A fitted model's guesses for materials that may not exist (not first-principles results).

ML-r2SCAN+rVV10 with HSE06 band edges predicts that Pd(111) on Nb2O5(111) (B-type pentoxide structure) has an electron barrier of 1.0 eV.